Estimates, from a fitted model

Columns: ML-estimated linear thermal expansion coefficient [10⁻⁶/K]; ML-estimated melting point [kelvin]; ML-estimated ΔH_f [eV/atom]; ML-estimated Debye characteristic temperature [K]
FeNdRbP3O11: 9, 1338, -2.71, 448
Sn3Ga4O12: 6.5, 1844, -2.07, 490
SnAlMg5PS11: 12, 1266, -1.23, 341
LaGeNO2: 8, 1791, -2.26, 417
rubidium tetrathiophosphate (Rb3PS4): 34, 988, -1.21, 169
OsNbSb: 6.4, 2154, -0.37, 301
Y0.8Yb0.2F3: 12, 1497, -4.39, 410
cubic CaSiI6 (Fm-3m, cubic): 28, 620, -0.90, 119
Sr3Se2Ge3O12: 12, 1419, -2.20, 359
Lu2Zr2O7: 9, 2553, -3.80, 500
CeTeBr: 17, 1520, -1.95, 192
hexagonal AlFe6SiC4 (P63/mmc, hexagonal): 10, 1591, -0.11, 584
Sb8Se7: 18, 893, -0.21, 194
Ni0.6Pd0.4: 14, 1596, -0.04, 359
CsTiS4: 25, 905, -1.20, 194
NiCo4Lu: 11, 1631, -0.23, 337